Machine-learning estimates, not calculations

{"compound": "P21/m TaS3 (10-2)/Fm-3m CaO (100) junction", "method": "ML-estimated r²SCAN+rVV10", "remark": "this method failed a lab check: work of separation", "work of separation [J/m2]": 0.33}
{"compound": "Pm-3m TiTc (110)/Pa-3 ZnSe2 (110) junction", "method": "ML-estimated r²SCAN+rVV10", "remark": "this method failed a lab check: work of separation", "work of separation [J/m2]": 3.08}
{"compound": "Mg (0001)/TaSi2 (0001) (C40 type) stack", "method": "ML-estimated r²SCAN+rVV10", "remark": "this method has passed no lab check, and failed one on pairs that react", "work of separation [J/m2]": 2.16}
{"compound": "P4/mmm MnPt(001) on Pnma Sb2Se3(100)", "method": "ML-estimated r²SCAN+rVV10", "remark": "this method failed a lab check: work of separation", "work of separation [J/m2]": 2.01}